Predictions of a model fitted to DFT for real and hypothetical materials.

With ML-r²SCAN on a learned potential's paths, we obtain for rhodium vacancy hopping in orthorhombic MgMn3Rh4 (space group Pmmm, orthorhombic) (path: the easiest) a migration barrier of 2.29 eV.
With ML-r²SCAN, we obtain for hexagonal RbMnH3 (space group P6_3/mmc, hexagonal) a hole mass of 4.3 m_e.
With ML-r²SCAN+rVV10 with HSE06 band edges, we obtain for Al(111) on MgSiN2(100) (β-NaFeO2 structure) an electron barrier of 2.68 eV.
With ML-r²SCAN+rVV10, we obtain for hexagonal KV3Sb5 (space group P6_3/mmc, hexagonal) a formation energy of -0.25 eV/atom.
Calculations on amorphous (Ga2O3)0.469(HfO2)0.462(Sc2O3)0.069 with ML-r²SCAN+rVV10 (remark: a learned potential made the glass) yield a density of 6.52 g/cm³.
Calculations on Al_Si in rhombohedral WSi2As4 (space group R3m, rhombohedral) with ML-HSE06 (remark: further charges may be stable) yield a transition level above valence band (0/-1) of 0.06 eV.
With ML-r²SCAN, we obtain for orthorhombic Ba4As2Se (space group Pbam, orthorhombic) a static dielectric constant of 18.8.
With ML-r²SCAN, we obtain for Sc4Sn2BMo6H3 (space group I4/mmm) a formation energy of -0.37 eV/atom.
Calculations on cubic Cs2SiF6 (space group Fm-3m, cubic) with ML-r²SCAN yield an electronic permittivity of 1.98.
Calculations on interstitial copper (Cu_i) diffusion in trigonal CuSb4Te7 (space group P-3m1, trigonal) (ion charge: 2, path: the easiest) with ML-r²SCAN+rVV10 on a learned potential's paths yield a migration barrier of 0.56 eV.
With ML-r²SCAN+rVV10, we obtain for amorphous (SiO2)0.77(P2O5)0.149(MgO)0.08 (remark: a learned potential made the glass) a formation energy of -2.77 eV/atom.
With ML-r²SCAN, we obtain for monoclinic CdSnAs (space group P2_1/m, monoclinic) a shear modulus of 20.0 GPa.
With ML-HSE06, we obtain for Cu on Li's site in Li2MgBr4 (space group Cmmm) (remark: further charges may be stable) a transition level above valence band (0/-1) of 4.58 eV.
Calculations on the Ni(001)–Mo2C(101) interface with ML-r²SCAN+rVV10 (remark: this method failed a lab check) yield a work of separation of 4.32 J/m².
Calculations on Zr5Ge3 deposited on AlGaN2(10-10) with ML-r²SCAN with HSE06 band edges (remark: this method failed a lab check) yield an electron barrier of 1.59 eV.
With ML-r²SCAN+rVV10, we obtain for the Ta(110)–YVO4(110) interface (remark: this method failed a lab check) a work of separation of 2.11 J/m².